Surrogate-model predictions

When hexagonal LaCu2 (10-10) covered by tetragonal Nb3B2 (111) is calculated with ML-estimated r2SCAN+rVV10, the work per unit area to separate the interface into two free surfaces is 3.47 J/m². We ran ML-estimated r2SCAN+rVV10 on trigonal ThCu2P2 (10-11) covered by tetragonal Th2N2Te (102) and found that its work per unit area to separate the interface into two free surfaces is 0.96 J/m².